Properties predicted by machine learning for possibly hypothetical materials (not calculations):

ML-HSE06 + spin-orbit coupling run on GaSb/In0.6875Ga0.3125As0.6875Sb0.3125 on In0.125Al0.875Sb(001) (remark: this method failed a lab check) finished: conduction band step from GaSb to In0.6875Ga0.3125As0.6875Sb0.3125 = -0.7 eV
ML-HSE06 + spin-orbit coupling run on Mg0.75Zn0.25S/Ga0.375In0.625P heterojunction, pseudomorphic on GaAs(001) (remark: this method failed a lab check) finished: conduction band step from Zn0.25Mg0.75S to In0.625Ga0.375P = -0.5 eV
ML-HSE06 + spin-orbit coupling run on In0.6875Al0.3125As/Ga0.6875In0.3125P heterojunction, pseudomorphic on Zn0.4375Mg0.5625S(001) (remark: this method failed a lab check) finished: conduction band step from Al0.3125In0.6875As to In0.3125Ga0.6875P = 0.5 eV
ML-HSE06 + spin-orbit coupling run on Ge/Al0.875Ga0.125P0.6875Sb0.3125 heterojunction, pseudomorphic on GaAs(001) (remark: this method failed a lab check) finished: conduction band step from Ge to Al0.875Ga0.125P0.6875Sb0.3125 = -0.1 eV
ML-HSE06 + spin-orbit coupling run on Zn0.8125Mg0.1875O/Ga0.875Al0.125N heterojunction, pseudomorphic on ZnO(0001) (remark: this method failed a lab check) finished: conduction band step from Mg0.1875Zn0.8125O to Al0.125Ga0.875N = 0.2 eV
ML-HSE06 + spin-orbit coupling run on AlP0.25As0.75/Al0.125Ga0.875As0.625Sb0.375 heterojunction, pseudomorphic on GaAs(001) (remark: this method failed a lab check) finished: conduction band step from AlAs0.75P0.25 to Al0.125Ga0.875As0.625Sb0.375 = 0.3 eV
ML-HSE06 + spin-orbit coupling run on Al0.8125Ga0.1875As0.875Sb0.125/GaAs0.1875P0.8125 on Zn0.875Mg0.125S(110) (remark: this method failed a lab check) finished: conduction band step from Al0.8125Ga0.1875As0.875Sb0.125 to GaAs0.1875P0.8125 = 0.6 eV
ML-HSE06 + spin-orbit coupling run on AlP0.3125As0.6875/AlP heterojunction, pseudomorphic on GaAs(001) (remark: this method failed a lab check) finished: conduction band step from AlAs0.6875P0.3125 to AlP = -0.3 eV